{"compound": "Pd(001) on Ti-ended TiB2(0001) (aluminium diboride structure)", "method": "ML-r²SCAN+rVV10", "remark": "this method failed a lab check", "interfacial cleavage energy [J/m²]": 5.8}
{"compound": "CoAl(110) on MoB2(01−12) (rhombohedral MoB2 structure)", "method": "ML-r²SCAN+rVV10", "remark": "this method failed a lab check", "interfacial cleavage energy [J/m²]": 3.5}
{"compound": "Cu (001)/Ti2N (111)", "method": "ML-r²SCAN+rVV10", "remark": "this method failed a lab check", "interfacial cleavage energy [J/m²]": 2.9}
{"compound": "Zr(0001) on N-ended TaN(11−21) (ε-TaN structure)", "method": "ML-r²SCAN+rVV10", "remark": "this method failed a lab check", "interfacial cleavage energy [J/m²]": 4.4}
{"compound": "Ti(0001) on Ti-ended Ti2SC(0001) (211 MAX structure)", "method": "ML-r²SCAN+rVV10", "remark": "this method failed a lab check", "interfacial cleavage energy [J/m²]": 4.3}
{"compound": "Mo (110)/LiF (110)", "method": "ML-r²SCAN+rVV10", "remark": "this method failed a lab check", "interfacial cleavage energy [J/m²]": 0.7}
{"compound": "Nb (110)/WB (112)", "method": "ML-r²SCAN+rVV10", "remark": "this method failed a lab check", "interfacial cleavage energy [J/m²]": 4.8}
{"compound": "Bi (0001)/LiGaO2 (100)", "method": "ML-r²SCAN+rVV10", "remark": "this method failed a lab check", "interfacial cleavage energy [J/m²]": 0.7}